Within ML-r²SCAN, hexagonal Tm6SbAs2 (space group P-62m, No. 189) is found to have an intraband plasma frequency of 2.07 eV.
tetragonal Ta2Nb3Si6Sb6Mo (space group P4mm, No. 99) was studied in ML-r²SCAN, where its intraband plasma frequency equals 2.58 eV.
monoclinic RuGa15Bi8P8 (space group C2, No. 5) was studied in ML-r2SCAN+rVV10, where its intraband plasma frequency equals 1.42 eV.
Co3CuGa2 (space group P-3m1) was studied in ML-r²SCAN, where its intraband plasma frequency equals 4.06 eV.
rhombohedral LaPt4Ga2Al (space group R-3m, No. 166) was studied in ML-r²SCAN, where its intraband plasma frequency equals 4.90 eV.
tetragonal Y2Pt3MgSi4 (space group P-4m2, No. 115) was studied in ML-r²SCAN, where its intraband plasma frequency equals 4.72 eV.
Within ML-r2SCAN+rVV10, hexagonal Ba5Ga2Sn3Bi5W10 (space group P63/mmc, No. 194) is found to have an intraband plasma frequency of 2.05 eV.
Au4N (space group Pm-3m) was studied in ML-r²SCAN, where its intraband plasma frequency equals 4.39 eV.
hexagonal ScZnIn (space group P63mc, No. 186) was studied in ML-r²SCAN, where its intraband plasma frequency equals 2.54 eV.
Within an ML model of the bands' velocities (r2SCAN, with PBEsol's spin-orbit correction), tetragonal TiTaBi (space group P4/nmm, No. 129) is found to have a r2SCAN plasma frequency of 3.86 eV.
Within ML-r²SCAN, tetragonal WRu4Zn3 (space group P4/mmm, No. 123) is found to have an intraband plasma frequency of 4.58 eV.
trigonal ScTi3Si2Ni4Pd2 (space group P3m1, No. 156) was studied in ML-r²SCAN, where its intraband plasma frequency equals 2.06 eV.
tetragonal BaMg6ScSn2Ir2 (space group I4/mmm, No. 139) was studied in ML-r²SCAN, where its intraband plasma frequency equals 2.95 eV.
tetragonal Ba12Sc2Ni3C9N10 (space group I4/mmm, No. 139) was studied in ML-r2SCAN+rVV10, where its intraband plasma frequency equals 1.34 eV.
Within ML-r²SCAN, tetragonal NiPtAu (space group P4/nmm, No. 129) is found to have an intraband plasma frequency of 6.21 eV.
Within ML-r²SCAN, Y2Sc3Rh2 (space group C2/m) is found to have an intraband plasma frequency of 2.34 eV.
Within ML-r²SCAN, orthorhombic Ba5Ca (space group Amm2, No. 38) is found to have an intraband plasma frequency of 1.28 eV.
Within ML-r²SCAN, Sr3Pd2Sn3 (space group Cmcm) is found to have an intraband plasma frequency of 3.10 eV.
Within ML-r²SCAN, orthorhombic HfZrSb (space group Pmma, No. 51) is found to have an intraband plasma frequency of 3.16 eV.
monoclinic Sr3Ag2Sn4 (space group C2/m, No. 12) was studied in ML-r²SCAN, where its intraband plasma frequency equals 2.93 eV.
orthorhombic La2Y4RuPt (space group Amm2, No. 38) was studied in ML-r²SCAN, where its intraband plasma frequency equals 2.25 eV.
Within ML-r²SCAN, cubic CuSbSe (space group P213, No. 198) is found to have an intraband plasma frequency of 2.77 eV.
orthorhombic ordered BaGa0.5Al0.5 (space group Amm2, No. 38) was studied in ML-r²SCAN, where its intraband plasma frequency equals 2.29 eV.
rhombohedral PaAl18In7Fe3Pt2 (space group R3, No. 146) was studied in ML-r²SCAN, where its intraband plasma frequency equals 2.05 eV.